Estimates, from a fitted model

For each compound: ML-estimated Debye temperature [kelvins]; ML-estimated mean atomic volume [Å^3]; ML-estimated thermal expansion coefficient [10⁻⁶/K]; ML-estimated bulk modulus [GPa]
CEr2Fe2Ge2 is 330, 15.81, 11, 130
Cs4SnH2F10 is 170, 19.26, 31, 19
Ca2MnTeO6 is 490, 12.17, 10, 140
Si7H10O5 is 330, 14.09, 19, 13
TiFe3 is 460, 12.39, 11, 160
CeMnGe3 is 270, 19.01, 15, 80
Ti2SiN is 670, 12.32, 9, 200
LaFe2Rh3 is 290, 16.59, 10, 140
PtAu (space group P2_13) is 200, 15.81, 10, 220
HfV is 190, 18.12, 7.6, 110
MgP3 is 410, 19.22, 7.8, 57
Zr5Ta2Ni2GeC5 is 450, 13.66, 7.7, 190
Al2NiAg4Se2S4 is 210, 20.9, 9, 53
Ta2Fe3Ge (space group P6_3/mmc) is 390, 13.38, 9, 230
Co1.8Fe0.2CrGa (space group F-43m) is 400, 12.06, 13, 190
LaCo4Sb9Ge3 is 320, 21.3, 12, 100